Learned estimates of DFT results for materials that may not exist

With ML-DFT (r2SCAN), we obtain for Hf6Mg6N3Sc2 in P-6m2, no. 187 an estimated band gap of 0.00 eV.

Calculations on Al3CoMg2 in P63/mmc, no. 194 with ML-DFT (r2SCAN) yield a plasma frequency of 3.83 eV.

With ML-r2SCAN, quasi-harmonic to first order, we obtain for Zn2CrIr3 in Amm2 a mean linear thermal expansion at 300 K by r2SCAN of 8.8 10⁻⁶/K.

With ML-DFT (r2SCAN), we obtain for largely disordered Sr/amorphous Al2O3 (remark: a learned potential made the glass; this method failed a lab check) an effective work function of 3.17 eV.

With ML-HSE06 + SOC, we obtain for the Sn–Al0.4375Ga0.5625As0.5625P0.4375 heterointerface, coherently strained to (001)-oriented Si0.5Ge0.5 (remark: this method failed a lab check) an electron barrier from the first layer into the second of 0.13 eV.

Calculations on ZrRuSi on SiGe(001) with ML-DFT (r2SCAN) yield an interface energy of 1.03 J/m².

With ML-DFT (r2SCAN), we obtain for the (100) LiNiO4P surface in P4322, no. 95 a surface energy of 1.05 J/m².

With ML-DFT-PBEsol, we obtain for Co3Fe21N7OSnZn7 in P4mm, no. 99 a resistivity at 300 K of 67 μΩ cm.

Calculations on the Ta_Al + Al_Ta antisite pair in AlCo3Ta2 in P4/mmm, no. 123 (charge: 0) with ML-DFT (r2SCAN) yield an energy to exchange two nearby atoms of 0.68 eV.

With ML-hybrid DFT (HSE06), we obtain for Cs2Se3V in Cmcm, no. 63 an estimated band gap of 1.78 eV.

With ML-DFT (r2SCAN), we obtain for Mo5NiV6 in Immm, no. 71 a plasma frequency of 4.39 eV.

Calculations on the (110) surface of Na10YbSn12 in I-43m with ML-DFT (r2SCAN) yield an ionization potential of 3.12 eV.